All results below come from a machine-learned surrogate that estimates what the named method would give; none is a calculation or measurement. Some random noise has been added.

Turning to the C_Si substitutional defect located at the Si (001)/amorphous Al0.6Ti0.4O1.7 boundary (remark: an idealized interface; a learned potential made the glass), the ML-r²SCAN energy of segregation (dopant at the optimal interface site minus dopant in the semiconductor) amounts to -1.15 eV.
The energy of segregation (dopant at the optimal interface site minus dopant in the semiconductor) that ML-r²SCAN assigns to Zr at an interstitial site placed at the amorphous Ta0.8Zr0.2O2.4-on-SiGe3 (001) interface (remark: an idealized interface; a learned potential made the glass) is -3.2 eV.
ML-HSE06 | interstitial Li bound to a monovacancy with two Be substituted in its first shell in diamond cubic silicon (Fd-3m, cubic) (remark: all defects neutral) | incremental interstitial binding energy | 1.8 eV
The ML-r²SCAN prediction for the relaxed separation work of the Au (111)/RuO2 (100) (rutile type) interface with 8.2 atoms/nm² of O (remark: not checked against measurements) is 0.8 J/m^2.
